Values estimated by a neural network (not simulated directly)

AlInAs2(100) (P-4m2) [zincblende (110)] contacted by AlB2(0001) (P6/mmm) / ML-r2SCAN+rVV10 with HSE06 band edges (remark: this method failed a lab check) / electron Schottky barrier 0.4 eV
Sr4HfZrO8 in Pnma, No. 62 / ML-r2SCAN / static dielectric constant κ 20
Cs6K3LaLu3Ga2P9 in Ibam, No. 72 / ML-r2SCAN+rVV10 / mh 1.2 m₀
GaAsP (6.25% P)/In0.125Al0.875As0.9375Sb0.0625 heterojunction, pseudomorphic on GaAs(001) / ML-HSE06 + spin-orbit coupling (remark: this method failed a lab check) / Ec(In0.125Al0.875As0.9375Sb0.0625) - Ec(GaAs0.9375P0.0625) 0.1 eV
SnNi2Ir4 in Immm, No. 71 / ML-r2SCAN / plasma energy ħω_p 4.0 eV
a-Sr0.7Ge0.3S1.3/Si insulator-semiconductor interface / ML-r2SCAN with hybrid band edges (remark: a learned potential made the glass; this method failed a lab check) / conduction band offset (barrier for electrons) 1.2 eV
a-Al0.8Ge0.2O1.16N0.29/1L-WS2 insulator-semiconductor interface / ML-r2SCAN with hybrid band edges (remark: a learned potential made the glass; this method failed a lab check) / conduction band offset (barrier for electrons) 1.2 eV
C4H14N2O7S2Zn in P-1 / ML-r2SCAN+rVV10 / me* 1.9 m₀
Y2AgCu in P2_1/m, No. 11 / ML-r2SCAN / ΔEf -0.2 eV per atom
amorphous Ta2O5–GeO2–TiO2 (73.9 mol% Ta2O5, 13.9 mol% GeO2, 12.2 mol% TiO2) / ML-r2SCAN+rVV10 (remark: a learned potential made the glass) / modulus of elasticity 91 GPa
Ag2O3(010) (Fdd2) on a Rb2TeCl6(111) (Fm-3m) substrate / ML-r2SCAN+rVV10 with HSE06 band edges / Ev(Ag2O3) - Ev(Rb2TeCl6) -0.2 eV
Ba2Sr2YSbTe in Pmc21 / ML-r2SCAN+rVV10 / ΔEf -1.0 eV per atom
(01-12)-oriented ZrNb2Fe9 surface in P3m1, No. 156 / ML-r2SCAN / γ_surf 2.6 J m⁻²
Ge2O3(CN2) in R32, (10-10) surface / ML-r2SCAN+rVV10 / γ_surf 0.8 J m⁻²
Ca4In3Si in Pmm2 / ML-r2SCAN / modulus of elasticity in shear 24 GPa
NaSbO3/PbTi0.75Ge0.25O3 heterojunction, pseudomorphic on KTaO3(001) / an ML model of a dielectric-dependent hybrid + spin-orbit coupling (remark: this method failed a lab check) / Ev(NaSbO3) - Ev(PbTi0.75Ge0.25O3) -1.6 eV
ZnBeTe2 in I-42d, No. 122 / ML-r2SCAN+rVV10 (remark: without LO-TO splitting) / highest-frequency Γ mode without LO–TO splitting 472 1/cm
Ca5Sb2Te2 in Cmce, (100) surface / ML-r2SCAN / ionization energy 4.4 eV
Cu3Fe2O6 in Im-3m / ML-r2SCAN+U / ΔEf -1.1 eV per atom
RaEuCuH4 in Pnma, No. 62 / ML-r2SCAN (remark: without LO-TO splitting) / highest-frequency Γ mode without LO–TO splitting 1353 1/cm
B3GaN4 in Pmn21, (120) surface / ML-r2SCAN+rVV10 / γ_surf 2.0 J m⁻²
FeNi2Ga3 in P4/mmm, (111) surface / ML-r2SCAN / electron work function 4.6 eV
crystalline Ir3Sc on amorphous ZrO2 with 4.5 O/nm² between them / ML-r2SCAN (remark: a learned potential made the glass) / unrelaxed Wad 4.0 J m⁻²
TaZn2As2N3O5 in C2/m, No. 12 / ML-r2SCAN, quasi-harmonic to first order / average linear CTE at 300 K (r2SCAN) 4 ppm/°C